README: all listed values are machine-learned estimates of what the stated method would give and should not be cited as calculations or measurements. Some random noise has been added.

Evaluating the pair binding strength (energy by which the neutral pair lies below its separate neutral constituents) for Mg substituting for Si adjacent to one Ga atom in place of a host Si atom in SiGe, ordered as zinc blende (the real alloy is random) with surrogate HSE06 gives 0.0 eV.
Within the surrogate HSE06 approximation, the interstitial trapping energy (energy before capture minus energy after, neutral charge states throughout) for the defect in Si made by adding the Ni_i defect to the vacancy-centred Ga4V cluster takes the value about 1.40 eV.
As for one Pd atom in place of a host Ge atom adjacent to S substituting for Ge in SiGe (remark: all defects neutral), the defect-pair binding energy with surrogate HSE06 comes out at about 1.5 eV.
System: an extra Fe atom between lattice sites immediately neighbouring Sn substituting for Si in Si (Fd-3m) (remark: all defects neutral); functional: surrogate HSE06; defect-defect binding energy: 0.4 eV.
For a system consisting of the H_Ge substitutional defect with a single vanadium interstitial as its nearest neighbour in germanium, the surrogate HSE06 binding energy (energy released when two neutral defects form a neutral pair) is 1.98 eV.
Note that the surrogate HSE06 neutral binding energy (referenced to the two isolated neutral defects, positive if pairing is favoured) for the Hf_i defect paired with an interstitial H atom at nearest-neighbour distance in SiGe, ordered as zinc blende (the real alloy is random) is 1.54 eV.
For one Mn atom in an interstitial position and C occupying one Ge site on neighbouring sites in SiGe, surrogate HSE06 gives the binding energy (cost of moving the two defects far apart, all species neutral) as 0.7 eV.
For the neutral complex binding energy for the first-neighbour pair formed by interstitial H and the Mo_i defect in Si (Fd-3m), the surrogate HSE06 value is 1.2 eV.
When an interstitial S atom directly beside a substitutional Nb atom in silicon is treated with surrogate HSE06, the pair binding energy (energy of the isolated neutral defects minus that of the neutral pair) is 3.3 eV.
With surrogate HSE06, the defect-pair binding energy (all species neutral, positive for attraction) for Sb on the Si sublattice and a single Br atom replacing Ge on neighbouring sites in SiGe, ordered as zinc blende (the real alloy is random) is about 1.1 eV.
Entry for the vacancy-centred PSbV cluster in germanium: surrogate HSE06 full dissociation energy (cost of separating the cluster into a vacancy and individual dopants, all neutral) = 3.01 eV.
The predicted neutral complex binding energy for a complex of W on the Si sublattice and the C_Ge substitutional defect at nearest-neighbour separation in SiGe (F-43m), using surrogate HSE06, is 1.3 eV.
Note that the surrogate HSE06 binding energy for a complex of Cr at a site normally held by Ge and the Si vacancy at nearest-neighbour separation in SiGe, ordered as zinc blende (the real alloy is random) (remark: all defects neutral) is about 1.7 eV.
